Within ML-r2SCAN with HSE06's shift, amorphous Y48Hf37Si15 oxide (remark: a learned potential made the glass; this method failed a lab check) is found to have a predicted Tauc gap of 5.7 eV.
Within ML-r2SCAN with HSE06's shift, amorphous As46Si25Te24W5 oxide (remark: a learned potential made the glass; this method failed a lab check) is found to have a predicted Tauc gap of 4.1 eV.